Estimates for ideal, clean interfaces

{"compound": "Ti2AlC (0001) [P63/mmc] grown on RuAl2 (001) [Fddd]", "method": "estimated r²SCAN+rVV10", "remark": "this method failed a lab check: work of separation", "separation work [J m-2]": 4.28}
{"compound": "C2/m Nb2Se(001) on Cmcm YSi(111)", "method": "estimated r²SCAN+rVV10", "separation work [J m-2]": 1.39}
{"compound": "P4132 Ta3Al2C(100) on Pm-3m LaPb3(100)", "method": "estimated r²SCAN+rVV10", "separation work [J m-2]": 2.58}
{"compound": "Pnnm Zr2Se(010) on R-3m YOF(0001)", "method": "estimated r²SCAN+rVV10", "remark": "this method failed a lab check: work of separation", "separation work [J m-2]": 0.93}
{"compound": "film of Na (110) on BaF2 (111) (fluorite structure)", "method": "estimated r²SCAN+rVV10", "remark": "this method failed a lab check: a work of adhesion's change between two substrates", "ideal work of separation (W_sep) [J m-2]": 0.28}
{"compound": "Pmmn TaNi3(100) on I-42d CuBS2(103)", "method": "estimated r²SCAN+rVV10", "remark": "this method failed a lab check: work of separation", "separation work [J m-2]": 1.92}
{"compound": "AuZn (111) [Pm-3m] grown on YGa2 (10-11) [P6/mmm]", "method": "estimated r²SCAN+rVV10", "separation work [J m-2]": 2.37}
{"compound": "LaMg3 (110) [Fm-3m] grown on Rb2S3 (010) [Cmc21]", "method": "estimated r²SCAN+rVV10", "remark": "this method failed a lab check: work of separation", "separation work [J m-2]": 2.4}
{"compound": "HoHg (100) [Pm-3m] grown on Zn (0001) [P63/mmc]", "method": "estimated r²SCAN+rVV10", "separation work [J m-2]": 2.19}
{"compound": "CoB (001) [Pnma] grown on BaI2 (100) [Pnma]", "method": "estimated r²SCAN+rVV10", "remark": "this method failed a lab check: work of separation", "separation work [J m-2]": 0.93}
{"compound": "film of Al3Sc (111) on TiC (001) (rock salt structure)", "method": "estimated r²SCAN+rVV10", "remark": "this method has passed no lab check, and failed one on pairs that react", "ideal work of separation (W_sep) [J m-2]": 2.26}
{"compound": "TiRu (100) [Pm-3m] grown on Ga4GeO8 (20-1) [C2/m]", "method": "estimated r²SCAN+rVV10", "remark": "this method failed a lab check: work of separation", "separation work [J m-2]": 1.78}
{"compound": "Ti (10-11) [P63/mmc] grown on FeAs2 (001) [Pnnm]", "method": "estimated r²SCAN+rVV10", "remark": "this method failed a lab check: work of separation", "separation work [J m-2]": 4.46}
{"compound": "film of Pt (001) on OsO2 (110) (rutile structure)", "method": "estimated r²SCAN+rVV10", "remark": "this method has passed no lab check, and failed one on pairs that react", "ideal work of separation (W_sep) [J m-2]": 2.08}
{"compound": "Cmcm ZrGe2(010) on Fm-3m ZrO2(111)", "method": "estimated r²SCAN+rVV10", "remark": "this method failed a lab check: work of separation", "separation work [J m-2]": 1.2}
{"compound": "I4/mcm Ni2B(101) on Fm-3m BaO(100)", "method": "estimated r²SCAN+rVV10", "remark": "this method failed a lab check: work of separation", "separation work [J m-2]": 1.44}
{"compound": "film of Al (111) on Ta2O5 (100) (B-type pentoxide structure)", "method": "estimated r²SCAN+rVV10", "remark": "this method failed a lab check: a work of adhesion's change between two substrates", "ideal work of separation (W_sep) [J m-2]": 0.97}
{"compound": "WC (10-10) [P-6m2] grown on TiS2 (0001) [P-3m1]", "method": "estimated r²SCAN+rVV10", "remark": "this method failed a lab check: work of separation", "separation work [J m-2]": 0.61}
{"compound": "Er (0001) [P63/mmc] grown on ZnV2O6 (001) [C2/m]", "method": "estimated r²SCAN+rVV10", "remark": "this method failed a lab check: work of separation", "separation work [J m-2]": 3.5}
{"compound": "YPd3 (100) [Pm-3m] grown on Ni (100) [Fm-3m]", "method": "estimated r²SCAN+rVV10", "separation work [J m-2]": 3.6}
{"compound": "NiSb (10-10) [P63/mmc] grown on NbB (010) [Cmcm]", "method": "estimated r²SCAN+rVV10", "separation work [J m-2]": 2.92}
{"compound": "Ba2PbO4 (001) [I4/mmm] grown on Cu2CdSnTe4 (101) [I-42m]", "method": "estimated r²SCAN+rVV10", "separation work [J m-2]": 0.73}
{"compound": "NbN (100) [Fm-3m] grown on Te4O9 (0001) [R-3]", "method": "estimated r²SCAN+rVV10", "remark": "this method failed a lab check: work of separation", "separation work [J m-2]": 1.56}
{"compound": "CoSi2 (111) [Fm-3m] grown on Cu3PSe4 (010) [Pmn21]", "method": "estimated r²SCAN+rVV10", "remark": "this method failed a lab check: work of separation", "separation work [J m-2]": 1.41}
{"compound": "ZrGe (001) [Pnma] grown on PtAl (111) [P213]", "method": "estimated r²SCAN+rVV10", "separation work [J m-2]": 3.34}
{"compound": "Fm-3m Th(110) on Pnma Ca2GeO4(100)", "method": "estimated r²SCAN+rVV10", "remark": "this method failed a lab check: work of separation", "separation work [J m-2]": 1.42}
{"compound": "PdCu3 (100) [Pm-3m] grown on SrSnO3 (010) [Pnma]", "method": "estimated r²SCAN+rVV10", "remark": "this method failed a lab check: work of separation", "separation work [J m-2]": 1.86}
{"compound": "Co2FeAl (110) [Fm-3m] grown on LiZnN (110) [F-43m]", "method": "estimated r²SCAN+rVV10", "remark": "this method failed a lab check: work of separation", "separation work [J m-2]": 2.16}
{"compound": "Pt2Si (100) [I4/mmm] grown on BaCu2O2 (001) [I41/amd]", "method": "estimated r²SCAN+rVV10", "remark": "this method failed a lab check: work of separation", "separation work [J m-2]": 1.4}
{"compound": "TaS3 (10-1) [P21/m] grown on ScB2 (10-11) [P6/mmm]", "method": "estimated r²SCAN+rVV10", "separation work [J m-2]": 1.31}
{"compound": "SrHg (110) [Pm-3m] grown on MgCl2 (0001) [P-3m1]", "method": "estimated r²SCAN+rVV10", "remark": "this method failed a lab check: work of separation", "separation work [J m-2]": 0.25}
{"compound": "C (110) [Fd-3m] grown on GaS (0001) [P63/mmc]", "method": "estimated r²SCAN+rVV10", "separation work [J m-2]": 0.33}